a-Te-Ge-Al-Se (28 at.% Ge, 17 at.% Al and 14 at.% Se, balance Te); ML-r²SCAN+rVV10 (remark: a learned potential made the glass); mean bond distance 2.580 Å
monoclinic Si4Li6F6O3 (C2/c, #15); ML-r²SCAN+rVV10 shifted to the HSE06 gap; ideal solar conversion efficiency of a 0.5 micron thick PV cell without phonon-assisted absorption 6.3 %
orthorhombic LaSrBa2As24 (Cmm2, #35); ML-DFT (r2SCAN); negative ratio of transverse to axial strain 0.269
orthorhombic Zn2GeMo6Rh9 (Fmm2, #42); ML-DFT (r2SCAN); visible transmittance T_vis at a film thickness of 10 nm 10.7 %